Estimated by a model fitted to DFT

ZnTe(100) deposited on CdZnTe$_{2}$(100) [zincblende (110)]; surrogate r2SCAN+rVV10; work of separation: 0.4 J/m²
NbAs(001) deposited on VNi$_{3}$(001); surrogate r2SCAN+rVV10; work of separation: 5 J/m²
BeO(10-10) deposited on KCl(100); surrogate r2SCAN+rVV10; work of separation: 0.6 J/m²
W$_{2}$C(010) deposited on NiS(02-21); surrogate r2SCAN+rVV10; work of separation: 3.3 J/m²
BaMg$_{2}$Bi$_{2}$(10-11) deposited on CuAlS$_{2}$(101); surrogate r2SCAN+rVV10; work of separation: 0.6 J/m²
Ru(0001) deposited on Li$_{3}$Sb(100); surrogate r2SCAN+rVV10 (remark: this method failed a lab check: work of separation); work of separation: 2.2 J/m²
PtSn(10-11) deposited on ThTe(110); surrogate r2SCAN+rVV10; work of separation: 2.6 J/m²
Cu(110) deposited on HfTe$_{3}$(001); surrogate r2SCAN+rVV10; work of separation: 1.4 J/m²
YCo$_{5}$(10-10) deposited on Sn(110); surrogate r2SCAN+rVV10; work of separation: 3.1 J/m²
Cmcm HfSi2(001) on Pnma IrGe(011); surrogate r2SCAN+rVV10; work of separation: 2.7 J/m²
Im-3m Ta(110) on Pm-3n V3Sb(100); surrogate r2SCAN+rVV10; work of separation: 4.2 J/m²
Yb(110) deposited on In$_{4}$Sn$_{3}$O$_{12}$(100); surrogate r2SCAN+rVV10 (remark: this method failed a lab check: work of separation); work of separation: 3.1 J/m²
I41/amd Mo2N(001) on P63/mmc Ti3Al(10-10); surrogate r2SCAN+rVV10; work of separation: 4.2 J/m²
CoPt(001) deposited on CaHCl(001); surrogate r2SCAN+rVV10 (remark: this method failed a lab check: work of separation); work of separation: 0.7 J/m²
Ta$_{2}$AlC(0001) deposited on YSF(0001); surrogate r2SCAN+rVV10 (remark: this method failed a lab check: work of separation); work of separation: 1.3 J/m²
HfSiO$_{4}$(110) deposited on MgV$_{2}$O$_{6}$(001); surrogate r2SCAN+rVV10; work of separation: 1.2 J/m²